A fitted model's guesses for known or invented materials (not first-principles results)

[ML-DFT-r2SCAN] Sr6ZrP (space group I4/mmm, No. 139): plasmonic figure of merit −ε′/ε″ at 633 nm = 0.41
[ML-DFT-r2SCAN] Nd2Zn5Cd5Mo4 (space group P4mm, No. 99): plasmonic figure of merit −ε′/ε″ at 633 nm = 0.06
[ML-DFT-r2SCAN] Hf3CaGe12 (space group P4/mmm, No. 123): plasmonic figure of merit −ε′/ε″ at 633 nm = 0.55
[ML-DFT-r2SCAN] Mg2Pt9Sn (space group P4/mmm, No. 123): plasmonic figure of merit −ε′/ε″ at 633 nm = 0.04
[ML-DFT-r2SCAN] Sr3Pt7Zn2 (space group R-3m): plasmonic figure of merit −ε′/ε″ at 633 nm = 0.22
[ML-DFT-r2SCAN] YRh5 (space group Cmmm, No. 65): plasmonic figure of merit −ε′/ε″ at 633 nm = 0.61
[ML-DFT-r2SCAN] LaMg2Ag4 (space group I4/mmm): plasmonic figure of merit −ε′/ε″ at 633 nm = 0.58
[ML-DFT-r2SCAN] Ni2AgAl2Ga2 (space group C2/m): plasmonic figure of merit −ε′/ε″ at 633 nm = 0.17
[ML-DFT-r2SCAN] Sc3Fe2In3 (space group P-62m, No. 189): plasmonic figure of merit −ε′/ε″ at 633 nm = 0.22
[ML-DFT-r2SCAN] Ga5Ag12Pt2Au (space group C2/m, No. 12): plasmonic figure of merit −ε′/ε″ at 633 nm = 1.13
[ML-DFT-r2SCAN] Ba15In8Pd14Rh2 (space group Cmmm, No. 65): plasmonic figure of merit −ε′/ε″ at 633 nm = 0.19
[ML-DFT-r2SCAN] CaPd6Sn4 (space group P-6m2, No. 187): plasmonic figure of merit −ε′/ε″ at 633 nm = 0.24
[ML-DFT-r2SCAN] Sr2Au7Al3 (space group P2/m, No. 10): plasmonic figure of merit −ε′/ε″ at 633 nm = 1.18
[ML-DFT-r2SCAN] Ca2Hg6P3 (space group Pnnm, No. 58): plasmonic figure of merit −ε′/ε″ at 633 nm = 0.02
[ML-DFT-r2SCAN] Zn24Ga3Pd4Pt2 (space group P3): plasmonic figure of merit −ε′/ε″ at 633 nm = 0.53
[ML-DFT-r2SCAN] CaSc5Ge4 (space group P4/mmm, No. 123): plasmonic figure of merit −ε′/ε″ at 633 nm = 0.01
[ML-DFT-r2SCAN] Gd9Ta6Zn3Ir6Au2 (space group R-3m, No. 166): plasmonic figure of merit −ε′/ε″ at 633 nm = 0.03
[ML-DFT-r2SCAN] Ca2Au4ZnSn3 (space group P-4m2): plasmonic figure of merit −ε′/ε″ at 633 nm = 0.28
[ML-DFT-r2SCAN] Sc4Os3Ag (space group P4/mmm, No. 123): plasmonic figure of merit −ε′/ε″ at 633 nm = 0.16
[ML-DFT-r2SCAN] Sc2PdTa2 (space group C2/m, No. 12): plasmonic figure of merit −ε′/ε″ at 633 nm = 0.20
[ML-DFT-r2SCAN] Lu2Ga4Sn15Pt3 (space group R-3m, No. 166): plasmonic figure of merit −ε′/ε″ at 633 nm = 0.38
[ML-DFT-r2SCAN] Te2Au6Cr3 (space group I4/mmm): plasmonic figure of merit −ε′/ε″ at 633 nm = 0.13
[ML-DFT-r2SCAN] LaRhZnSn2 (space group I-4m2, No. 119): plasmonic figure of merit −ε′/ε″ at 633 nm = 0.02
[ML-DFT-r2SCAN] La3YCr (space group C2/m, No. 12): plasmonic figure of merit −ε′/ε″ at 633 nm = 0.27
[ML-DFT-r2SCAN] YMgCu2 (space group P4/mmm, No. 123): plasmonic figure of merit −ε′/ε″ at 633 nm = 0.81
[ML-DFT-r2SCAN] Sr2Ag3Te5Ru2 (space group F-43m): plasmonic figure of merit −ε′/ε″ at 633 nm = 0.00
[ML-DFT-r2SCAN] La2Sr3Ga4Al (space group P-4m2, No. 115): plasmonic figure of merit −ε′/ε″ at 633 nm = 0.13
[ML-DFT-r2SCAN] MgRh4P2 (space group P42/mnm, No. 136): plasmonic figure of merit −ε′/ε″ at 633 nm = 0.14
[ML-DFT-r2SCAN] CaYPtAg (space group Amm2): plasmonic figure of merit −ε′/ε″ at 633 nm = 0.26
[ML-DFT-r2SCAN] Dy2Rh12Ga5 (space group R-3m, No. 166): plasmonic figure of merit −ε′/ε″ at 633 nm = 0.34
[ML-DFT-r2SCAN] Ta2ZrNbS4 (space group P2/m, No. 10): plasmonic figure of merit −ε′/ε″ at 633 nm = 0.27
[ML-DFT-r2SCAN] Sr2Ir6Rh3O (space group P3m1): plasmonic figure of merit −ε′/ε″ at 633 nm = 0.30